Surrogate-model predictions

{"compound": "2H-tungsten diselenide", "space_group": "P6_3/mmc, No. 194", "system": "iron interstitial defect neighboring a copper interstitial defect", "method": "ML-predicted HSE06", "binding energy Eb for Cu_i^{×} + Fe_i^{•} -> (Cu_i–Fe_i)^{•} (positive if bound) [eV]": 0.39}
{"compound": "C", "space_group": "Fd-3m", "system": "vanadium (V, which isn't a vacancy) on C's site next to interstitial C", "method": "surrogate HSE06", "remark": "shallow levels aren't counted", "(0/−1) defect level above the top of the valence band [eV]": 3.38}
{"compound": "baddeleyite-type hafnia", "system": "sodium interstitial defect neighboring niobium substituting for hafnium", "method": "ML-predicted HSE06", "remark": "shallow levels aren't counted", "(0/−1) defect level above the top of the valence band [eV]": 5.64}
{"compound": "HZO", "space_group": "Pc, No. 7", "system": "fluorine interstitial defect neighboring calcium substituting for hafnium, ordered mixed crystal", "method": "ML-HSE06", "binding energy Eb for neutral pair from neutral constituents (positive if bound) [eV]": 1.39}
{"compound": "α-aluminum oxide", "system": "niobium substituting for aluminum neighboring iron substituting for aluminum", "method": "ML-estimated HSE06", "binding energy Eb for Fe_Al′ + Nb_Al′ -> (Fe_Al–Nb_Al)′′ (positive if bound) [eV]": 0.49}
{"compound": "β-gallium(III) oxide", "space_group": "C2/m, No. 12", "system": "hydrogen interstitial defect neighboring a chlorine interstitial defect", "method": "surrogate HSE06", "binding energy Eb for Cl_i^{•} + H_i^{•} -> (Cl_i–H_i)^{••} (positive if bound) [eV]": -0.03}
{"compound": "monoclinic zirconium dioxide", "system": "oxygen interstitial neighboring aluminum substituting for zirconium", "method": "ML-predicted HSE06", "remark": "shallow levels aren't counted", "(+1/0) defect level above the top of the valence band [eV]": 1.45}
{"compound": "3C-silicon carbide", "space_group": "F-43m, No. 216", "system": "iodine–vacancy pair moving on the silicon sublattice, doubly negative", "method": "ML-r²SCAN", "migration barrier [eV]": 4.22}
{"compound": "magnesium oxide", "system": "tellurium substituting for oxygen neighboring carbon substituting for oxygen", "method": "estimated HSE06", "remark": "shallow levels aren't counted", "(+1/0) defect level above the top of the valence band [eV]": 2.64}
{"compound": "tetragonal SrTiO3", "space_group": "I4/mcm", "system": "Fe on Ti's site next to Mo on Sr's site", "method": "estimated HSE06", "remark": "shallow levels aren't counted", "(+3/+2) defect level above the top of the valence band [eV]": 1.24}
{"compound": "rutile germania", "space_group": "P4_2/mnm, No. 136", "system": "antimony hopping between interstitial positions, net charge +5", "method": "surrogate r²SCAN", "migration barrier [eV]": 1.92}
{"compound": "bixbyite indium(III) oxide", "system": "oxygen interstitial neighboring antisite oxygen on the indium sublattice", "method": "ML-HSE06", "remark": "shallow levels aren't counted", "(+1/0) defect level above the top of the valence band [eV]": 1.82}
{"compound": "β-silicon nitride", "space_group": "P6_3/m, No. 176", "system": "indium substituting for silicon neighboring iodine substituting for nitrogen", "method": "ML-predicted HSE06", "binding energy Eb for Fermi energy at the valence band edge (positive if bound) [eV]": 1.17}
{"compound": "HfSiO4", "space_group": "I41/amd", "system": "As on Hf's site next to Ti on Hf's site", "method": "ML-HSE06", "binding energy Eb for As_Hf′′′ + Ti_Hf′′ -> (As_Hf–Ti_Hf)′′′′′ (positive if bound) [eV]": -1.29}
{"compound": "zinc-blende GaAs", "space_group": "F-43m", "system": "C on Ga's site next to In on Ga's site", "method": "ML-predicted HSE06", "binding energy Eb for Fermi energy at mid-gap (positive if bound) [eV]": 0.15}
{"compound": "cubic Sc2O3", "space_group": "Ia-3", "system": "Cl on O's site next to Mg on Sc's site", "method": "ML-predicted HSE06", "binding energy Eb for Cl_O^{•} + Mg_Sc′ -> (Cl_O–Mg_Sc)^{×} (positive if bound) [eV]": 1}